Estimates, from a fitted model

# ML-estimated Young's modulus [gigapascals]
Ti2Nb 66
Nb0.82Mg0.18 105
La1.4Ca0.6C2.949 99
Ni4Sb10.8Sn1.2 108
Ti0.36Ta0.129Zr0.301V0.21C 439
AlLa2Pt9 189
Mn2O4Rb 94
Pb0.2Co0.8Cl2 29.5
CrGaNi2 126
Cr2Y 83
P0.2N0.8C0.964 83
Ir0.85Ru0.15 523
orthorhombic OOs2 [#60] 284
LaPm 40.9
Pb0.0054Ta0.5346Fe0.3Al0.16 249
As3Ho3Li4O14 132
CoNi7 [Fm-3m] 228
NNb3S4Ti2 182
AsCoO 248
B5HfTaTiVZr 400
cubic Ta0.7V0.3C [#225] 501
Ba2O6VY 161
Al2GdNi2Si 173
Ti0.63Nb0.37C 498